Machine-learning estimates, not calculations

Fm-3m Ni(100) on I-42d CuBS2(101) / ML-estimated r²SCAN+rVV10 (remark: this method failed a lab check: work of separation) / separation work: 2.66 J m⁻²
Pa-3 CuS2(100) on Fm-3m CsH(100) / ML-estimated r²SCAN+rVV10 (remark: this method failed a lab check: work of separation) / separation work: 0.4 J m⁻²